Output of a DFT surrogate for possibly hypothetical materials.

Tl2Cr2O7 in C2/c / ML-r2SCAN shifted to the HSE06 gap / refractive index at 589 nm: 2.35
HoRhSn in P-62m / ML-r2SCAN meta-GGA / interband ε2 (1.5 eV): 14.9
SrMg13Zn2IrPd4 in P4/nmm / ML-r2SCAN meta-GGA / reflectance (450 nm): 63.9 %
Tl3CaMg2F9 in P-3m1 / ML-r2SCAN meta-GGA / cohesive energy with spin-orbit coupling: 4.31 eV/atom
Hf6Ni2N in C2/m / ML-r2SCAN meta-GGA / density: 13.1 g/cm³
MgRu2Al in Fm-3m / ML-r2SCAN meta-GGA / reflectance (dip in reflectance): 32.8 %
RhAu4 in I4/m / ML-r2SCAN meta-GGA / states at the Fermi level: 0.479 per eV per atom
K6BTe3I12Br9 in I4/mmm / ML-r2SCAN+rVV10 / electron mass (in the ab plane): 0.44 m_e
CaRhZn5 in P4/mmm / ML-r2SCAN meta-GGA / highest plasma frequency: 5.59 eV
Zr2Rh on Si(111) / ML-r2SCAN with HSE06 band edges (remark: this method failed a lab check) / hole barrier: 0.76 eV
AuIn2/CdTe(110) contact / ML-r2SCAN with HSE06 band edges (remark: this method failed a lab check) / hole barrier: 0.97 eV
MoSi2(001) (molybdenum disilicide structure) covered by Pt(001) / ML-r2SCAN+rVV10 (remark: this method failed a lab check) / contact angle: 8 degrees